Estimates, from a fitted model

Each compound, then its ML-estimated IP [electron volts]
Ce2Zn3P4: 4.7
Sr₀.₈Ca₀.₂Mg₂P₂ (strontium calcium magnesium phosphide): 4.6
GeH₆CBr₃N (Pm3̄m, no. 221): 6.2
SiH₆CI₃N: 5.7
CoBaSeF: 4.0
Te3H4C9: 5.5
ZnCuS₄C₄N₄: 6.6
CsNa₂As (cesium sodium arsenide): 2.1
PAsSe: 5.8
As₀.₀₂P₀.₉₈: 5.3
Mg₂P₂Sr: 4.6
K₃P₂Cl₉ (P3̄m1, no. 164): 6.6
Ba3Sc2C3N8: 4.3
HfBr3.1008Cl0.1292: 5.7
F: 11.6
Sr₀.₉₆La₀.₀₄SnO₃ (strontium lanthanum tin oxide): 7.3
Zn₂O (zinc oxide): 5.9
Sn₂Li₂Eu₅P₂S₁₄: 4.7
Tl2Pb4BrCl11: 7.5
PdSiSe₃: 5.9
Zn1.21Sn0.79N2 (P63mc): 5.6
MnMgSeF: 5.1
Zn1.4Sn0.6N2: 5.7
ScBAs₂: 5.0
K₃AsS₄ (Pmn2₁, no. 31): 5.3
Ca₃As₂ (calcium arsenide): 3.9
Pm₂Se₃ (promethium selenide): 6.0
ZnSrSeBr: 5.8
SrCd₂N₂ (strontium cadmium nitride): 4.2
CsTeCl3: 6.2
Zn₁.₅Sn₀.₅N₂ (zinc tin nitride): 5.8